formula & symmetry & case & functional & remark & result \\
\hline
a-Si$_{20.8}$Zr$_{17.7}$O$_{30.8}$N$_{30.8}$ & - & - & ML-r²SCAN+rVV10 & a learned potential made the glass & mass per unit volume 4.18 g/cc \\
Sn(CN2)2 & Pbcn & Co on Sn's site & ML-r²SCAN with HSE06 band edges & further charges may be stable & acceptor ionization energy (0/-) 1.69 eV \\
AlN & P63mc & Ti on Al's site & ML-r²SCAN with HSE06 band edges & further charges may be stable & trap level E$_t$ − E$_v$ (+/0) 3.82 eV \\
film of HfAl$_3$ on β-Ga$_2$O$_3$(100) & - & - & ML-r²SCAN with HSE06 band edges & this method failed a lab check & Φ$_{Bn}$ 0.00 eV \\
ZnNi$_2$B & Cmcm & - & ML-DFT (r2SCAN) & - & shear modulus μ 72 GPa \\
InMg$_2$SbN$_4$ & Pmn2$_1$ & - & ML-DFT (r2SCAN) & - & static dielectric constant 9.5 \\
amorphous Cu62Co30P8 & - & - & ML-DFT (r2SCAN) & a learned potential made the glass & mass per unit volume 8.58 g/cc \\
Al$_{12}$Be$_4$MgS$_{23}$ & P$\bar{1}$ & - & ML-DFT (r2SCAN) & - & ion-clamped dielectric constant 5.56 \\